ML estimates for real and hypothetical materials (not simulated directly):

When SrPdSn2 (Cmcm) is calculated with ML-r2SCAN, the highest plasma frequency is 5.09 eV.

We ran ML-r2SCAN on Ca1 F5 Sc1 (C2/c) and found that its Young's modulus is 88 GPa.

When Tl3MnSb2Te6 (C2/m) is calculated with ML-r2SCAN+rVV10, the largest atomic moment is 4.2 μB.

We ran ML-r2SCAN with HSE06 band edges on interstitial H in MgSnP2 (I-42d) (in the growth that favours it most) (remark: further charges may be stable) and found that its formation energy with Fermi level at valence band top (charge -1) is 3.41 eV.